SrTlCr(AsO4)2 (P-1) | ML-r2SCAN+U and HSE06 | electronic contribution to the dielectric constant 3.4
LaNiN (P42/mmc), (112) surface | ML-r2SCAN+rVV10 | E_surf 1.4 J m⁻²
Cu2Ga2SeS3 (C2, No. 5), Cu-site Au, at the defect's most favorable μ limit | ML-r2SCAN with HSE06 band edges (remark: further charges may be stable) | defect formation enthalpy with the Fermi energy at midgap 0.5 eV
a-La2O3–4H-SiC interface | ML-r2SCAN with hybrid band edges (remark: a learned potential made the glass; this method failed a lab check) | CBO (La2O3 relative to 4H-SiC) 0.0 eV
In0.125Al0.125Ga0.75Sb/MgTe0.5625S0.4375 heterojunction on a (001) GaSb substrate | ML-HSE06 + spin-orbit coupling (remark: this method failed a lab check) | CBO (MgS0.4375Te0.5625 relative to In0.125Al0.125Ga0.75Sb) 0.5 eV
PtRhTeF6 (P42nm, No. 102) | ML-hybrid DFT (HSE06) | predicted band gap 1.2 eV
crystalline RhAlN2 on amorphous ZrO2 | ML-DFT (r2SCAN) (remark: a learned potential made the glass; this method failed a lab check) | effective work function (EWF) 4.0 eV
zinc hexafluoroantimonate(101) (P-1, No. 2), from the bulk band edges | ML-hybrid DFT (HSE06) | ionisation energy 12.1 eV
Te in Ti at 550 K | ML-DFT (r2SCAN) | ΔG_seg (bulk → GB) -0.5 eV
strontium indium oxide (Sr3In2O6) (I4/mmm, No. 139) | ML-DFT (r2SCAN) (remark: without LO-TO splitting) | maximum zone-center phonon frequency (no LO-TO splitting) 626 cm-1
intermetallic Mg2Ag6In (P42/mnm, No. 136) | ML-DFT (r2SCAN) | B_0 85 GPa
As2AtH2I15N4 (P21, No. 4) | ML-r2SCAN+rVV10 | hole effective mass 1.9 m0
zirconium titanium nitride (Zr3TiN4) (Pm-3m, No. 221), N vacancy diffusion, path: the easiest | ML-r2SCAN on a learned potential's paths | diffusion barrier 2.7 eV
CaTiO3/NaSbO3 on KTaO3(001) | an ML model of a dielectric-dependent hybrid + spin-orbit coupling (remark: this method failed a lab check) | CBO (NaSbO3 relative to CaTiO3) -1.6 eV
barium chromium nitride (BaCrN3) (P21/m, No. 11) | ML-DFT (r2SCAN) (remark: without LO-TO splitting) | maximum zone-center phonon frequency (no LO-TO splitting) 1376 cm-1
CuFe4GeSi3O15(001) (P21/m, No. 11) | ML-DFT (r2SCAN) | ionisation energy 7.2 eV